# Values estimated by a neural network for materials that may not exist

C22H19NOSe in P1, (010) surface, from the bulk band edges; ML-r2SCAN+rVV10; ionization potential: 5.0 eV